LiCa₄YGe₃Pt₅ (I4/mmm)
functional: ML-r2SCAN
transverse elastic wave velocity vt: 2.1 km/s

Pt₃SmBi₂ (P3̄m1)
functional: ML-r2SCAN
transverse elastic wave velocity vt: 1.3 km/s

Ba₄Ti₃NbO₁₂ (Im3̄m)
functional: ML-r²SCAN+U
transverse elastic wave velocity vt: 4.2 km/s

Y₃Co₂AgIn₃ (P6̄2m)
functional: ML-r2SCAN
transverse elastic wave velocity vt: 2.3 km/s

Ba2Ni4PdP3 (P-4m2)
functional: ML-r2SCAN
transverse elastic wave velocity vt: 2.3 km/s

TiNbPdCu (P4mm)
functional: ML-r2SCAN
transverse elastic wave velocity vt: 2.7 km/s

InAsTe3 (R3m)
functional: ML-r2SCAN
transverse elastic wave velocity vt: 1.4 km/s

C4H6N2O7SBa (P-1)
functional: ML-r²SCAN+rVV10
transverse elastic wave velocity vt: 2.2 km/s

Al21Zn6Ni6MoPd (P4/mmm)
functional: ML-r2SCAN
transverse elastic wave velocity vt: 3.7 km/s

Zn6Sc5Au (Cmmm)
functional: ML-r2SCAN
transverse elastic wave velocity vt: 2.7 km/s

Cr3FeB2 (Fmm2)
functional: ML-r2SCAN
transverse elastic wave velocity vt: 5.2 km/s

Sr₅LaV₂InO₁₃ (P1̄)
functional: ML-r2SCAN
transverse elastic wave velocity vt: 3.0 km/s

SrAu₂AsSn (P4/nmm)
functional: ML-r2SCAN
transverse elastic wave velocity vt: 1.4 km/s

MgTa₄C₅ (P3̄m1)
functional: ML-r2SCAN
transverse elastic wave velocity vt: 4.0 km/s

Ca₂Nb₃InAl₄ (P1)
functional: ML-r2SCAN
transverse elastic wave velocity vt: 3.0 km/s

BaMg₂Cu₄ (Cm)
functional: ML-r2SCAN
transverse elastic wave velocity vt: 1.9 km/s